Estimates, from a fitted model

For each compound: ML-estimated thermal conductivity κ [W/(m K)]; ML-estimated Debye temperature [K]; ML-estimated fusion temperature [K]
TmTi₂AgSe₆ (thulium titanium silver selenide) 0.62 219 1300
Zr₃Tl₂PdS₉ (zirconium thallium palladium sulfide) 1.52 209 1300
CeAgSe₂ (cerium silver selenide) 0.97 203 1600
Rb₂AsCl₅ 0.55 171 730
NaBiSeO 0.92 213 1100
Co₁.₉₈Fe₀.₀₂P₂Sm 18.0 429 1800
Ag3OS3.6Se0.4 0.392 179 740
Rb₃Bi₂I₆Cl₃ 0.236 122 800
SnS₀.₀₄Se₀.₉₆ 1.33 190 1000
Li-Eu-Bi compound LiEuBi 2.11 189 1400
Ba₅Be₆Ag₂As₆P₂ 2.31 309 1700
CsCeZnTe₃ (cesium cerium zinc telluride) 0.75 134 1300
GaAs₀.₃₄Sb₀.₆₆ 11.9 292 1100
Na₂ZrS₃ (sodium zirconium sulfide) 1.97 320 1400
Cs1.94Rb0.06LaO5 0.89 205 1200
Ho₁.₉₉Ni₀.₀₁O₃ (holmium nickel oxide) 8.5 391 2700